Neural-network predictions (not simulated directly)

K6Np9BeCd2O36 (space group P-1) by ML-r2SCAN → total magnetic moment per atom 0.027 μB per atom